{"compound": "AgSc5", "space_group": "C2/m", "system": "(401)-oriented surface", "method": "ML-DFT (PBEsol)", "surface energy [J/m2]": 1.28}
{"compound": "As2CuLuZn", "space_group": "P3m1", "method": "ML-r2SCAN meta-GGA", "electron effective mass [m_e]": 0.35}
{"compound": "C9H21Bi", "space_group": "Pc", "method": "ML-r2SCAN meta-GGA", "electronic permittivity by r2SCAN": 2.78}
{"compound": "Na2La2Cu(BO3)3", "space_group": "P-1", "method": "ML-r2SCAN meta-GGA", "formation energy [eV/atom]": -2.73}
{"compound": "Fe10Mn4O21", "space_group": "Cmcm", "method": "ML-r2SCAN meta-GGA", "electronic permittivity by r2SCAN": 6.87}
{"compound": "Pt3Sn deposited on ZnSe(110)", "method": "ML-r2SCAN meta-GGA", "interface energy [J/m²]": 1.01}
{"compound": "Ba2Ca2Ga3Ge13", "space_group": "Imm2", "method": "ML-r2SCAN+rVV10", "bulk modulus [GPa]": 58}
{"compound": "lanthanum orthoferrite", "space_group": "Pm-3m", "system": "lanthanum vacancy hopping, ion charge: 3, path: the easiest", "method": "ML-r2SCAN on a learned potential's paths", "migration barrier [eV]": 3.96}